Surrogate-model predictions

## baddeleyite-type HfO2, Hf monovacancy as a nearest neighbour of an interstitial Cu atom
ML-estimated HSE06 results
remark: shallow levels aren't counted
(-1/-2) level measured from the valence band maximum: 1.9 eV

## wurtzite AlN (space group P63mc), Lu on Al's site next to Ti on Al's site
ML-predicted HSE06 results
remark: shallow levels aren't counted
transition level above valence band (+1/0): 3.5 eV